1. SrTeMnNbO₆ (No. 119): ML-r²SCAN+U mean electron effective mass 0.73 m_e
2. C₂₀H₁₄I₄N₆O₆ (No. 2): ML-r²SCAN+rVV10 mean electron effective mass 5.8 m_e
3. Li₃PtBr₃F₁₅ (No. 82): ML-r2SCAN meta-GGA mean electron effective mass 20.7 m_e
4. C₃H₉AlBr₃P (No. 11): ML-r²SCAN+rVV10 mean electron effective mass 1.00 m_e
5. Mg2TiO2(BO3) (Pbam): ML-r²SCAN+U mean electron effective mass 3.6 m_e
6. Mg₂NiBN₃ (No. 194): ML-r2SCAN meta-GGA mean electron effective mass 1.22 m_e
7. C₁₁H₁₀CdN₂O₅ (No. 2): ML-r²SCAN+rVV10 mean electron effective mass 8.1 m_e
8. CuIn₃P₂Se₂ (No. 115): ML-HSE06 + SOC mean electron effective mass 0.075 m_e
9. barium manganese oxide (BaMnO₂) (No. 59): ML-r²SCAN+U mean electron effective mass 0.52 m_e
10. Rb₆GaAg₇Hg₃Cl₂₂ (No. 58): ML-r²SCAN+rVV10 mean electron effective mass 0.50 m_e
11. CdFe₃CuCl₆F₇ (No. 194): ML-r²SCAN+U mean electron effective mass 13.8 m_e
12. barium potassium aluminum fluoride (BaKAlF₆) (No. 149): ML-r2SCAN meta-GGA mean electron effective mass 0.57 m_e
13. Cs₂K₃Li₅Sn₃F₂₂ (No. 163): ML-r2SCAN meta-GGA mean electron effective mass 0.79 m_e
14. Y₃SBr₇ (No. 156): ML-r²SCAN+rVV10 mean electron effective mass 1.34 m_e
15. gallium vanadium fluoride (GaVF₆) (No. 2): ML-r²SCAN+U mean electron effective mass 17.8 m_e
16. magnesium zinc selenide (MgZn₄Se₅) (No. 36): ML-r2SCAN meta-GGA mean electron effective mass 0.152 m_e
17. K₂HF₃ (No. 2): ML-r2SCAN meta-GGA mean electron effective mass 0.59 m_e
18. potassium sodium bismuth bromide (KNa₂BiBr₆) (No. 146): ML-r²SCAN+rVV10 mean electron effective mass 2.28 m_e
19. Li₆CdAu₃NF₁₉ (No. 11): ML-r2SCAN meta-GGA mean electron effective mass 17.0 m_e
20. Ca3Al6Si2TeO18 (P1): ML-r2SCAN meta-GGA mean electron effective mass 2.9 m_e
21. K25Na5Cl18F12 (Ia-3): ML-r²SCAN+rVV10 mean electron effective mass 0.54 m_e
22. CuMgGe₃N₅ (No. 63): ML-r2SCAN meta-GGA mean electron effective mass 0.31 m_e
23. yttrium silver sulfide (YAgS₂) (No. 113): ML-r2SCAN meta-GGA mean electron effective mass 0.45 m_e
24. BeGeNa₂ (No. 122): ML-HSE06 with spin-orbit coupling where it matters, over all directions mean electron effective mass 0.40 m_e